Estimates, from a fitted model

Each compound, then its ML-estimated E_g [eV]
K0.6Na0.4Bi4Mo3O12 is 1.5
Ba6Ag0.97Sn6.03S16 is 1.8
KLiSnF6 is 7.5
SrHfSe3 (Pnma) is 1.5
KH3Se1.84Sb0.16O6 is 4.3
Rb4Hg0.03Mg0.97Si2Se6 is 2.8
In2Y(NbO4)3 (P63/m) is 4.1
Ca2VIO4 is 2.4
Rb3Nd3Ta4S16 (P21/c) is 1.7
KEr2Te5Ag3 is 1.3
NaSbS1.5O0.5 is 2.0
S2Se2SnSr2 is 2.2
Tb6Zn(SiS7)2 is 2.7
Sm2FeRhO6 is 1.5
Zn0.4Ga0.7P0.6S0.3 is 2.1
La4Ge3Se6O6 is 2.5